In place of calculations or measurements, all entries below give a machine-learned model's estimate of what the named method would yield. Some random noise has been added.

Q: What is the estimated r²SCAN segregation energy per atom (most stable interface position minus a position inside the semiconductor) for substitutional N at the plane of contact between V₅Si₃ and SiGe(100) (remark: an idealized interface)? A: about -4.14 eV.
Going by estimated r²SCAN, the segregation energy per atom (most stable interface position minus a position inside the semiconductor) for a single Pt interstitial placed at the Au-on-Ge(111) interface (remark: an idealized interface) should be -1.1 eV.
At the estimated r²SCAN level, the segregation energy (energy change on moving the dopant from inside the semiconductor to its most stable interface site) for the As-on-Si substitution at the interface between TiPt₃ and Si(110) (remark: an idealized interface) is -0.9 eV.
Modelling the Ru (hcp)/Si(111) interface with an interstitial Cr atom (remark: an idealized interface) with estimated r²SCAN, one finds that the best-site segregation energy is about -2.17 eV.
In this work, the segregation energy (negative when the best interface site is more stable than a site inside the semiconductor) for P on a host lattice site where Mg meets Si(100) (remark: an idealized interface) at the estimated r²SCAN level is -1.2 eV.
In the case of N at a site normally held by Si at the buried interface of Ti₃Pt₅ (relaxed from COD 1522192)-covered Si(111) (remark: an idealized interface), the segregation energy (negative when the best interface site is more stable than a site inside the semiconductor) from estimated r²SCAN is about -1.3 eV.
Entry for a single N interstitial at the Ge(100) face beneath a layer of Yb₃Si₅ (AlB2 type with ordered vacancies) (remark: an idealized interface): estimated r²SCAN solute segregation energy (energy with the dopant at its preferred interface site less that with it in the semiconductor) = -2.72 eV.
The estimated r²SCAN value of the bulk-to-interface transfer energy (dopant energy at the best interface site minus that in the semiconductor) for an extra C atom between lattice sites at the junction of VGe₂ and SiGe(110) (remark: an idealized interface) is -3.06 eV.
The estimated r²SCAN functional places the interface segregation energy (lowest-energy interface site minus semiconductor bulk site) for the S interstitial at the buried interface of Lu-covered Si(110) (remark: an idealized interface) at -4.6 eV.
Estimated r²SCAN puts the bulk-to-interface transfer energy (dopant energy at the best interface site minus that in the semiconductor) for an extra Zr atom between lattice sites at the buried interface of a-Zr₀.₉Y₀.₁O₁.₉₅-covered Si(100) (remark: an idealized interface; a learned potential made the glass) at -2.7 eV.
As for a substitutional P atom at the plane of contact between Hf₃Si₂ and Si(100) (remark: an idealized interface), the segregation energy per atom (most stable interface position minus a position inside the semiconductor) with estimated r²SCAN comes out at -0.9 eV.
Result for a single Zn atom replacing Si at the junction of Hf₅Ge₃ and Si(110) (remark: an idealized interface), estimated r²SCAN level, interfacial segregation energy: -2.09 eV.
For the interfacial segregation energy (energy at the preferred interface site, taking the semiconductor interior as zero) of one As atom in place of a host Si atom at the interface of IrGa (relaxed from COD 1523837) on Si(111) (remark: an idealized interface), estimated r²SCAN yields -0.37 eV.
In the case of the Cr interstitial at the interface between Zn and Ge(100) (remark: an idealized interface), the bulk-to-interface transfer energy (dopant energy at the best interface site minus that in the semiconductor) from estimated r²SCAN is -2.10 eV.
The estimated r²SCAN result for the interfacial dopant segregation energy of Be at a site normally held by Si at the interface of Si(111) with an overlayer of Fe₃Si (D03) (remark: an idealized interface) is about -1.6 eV.
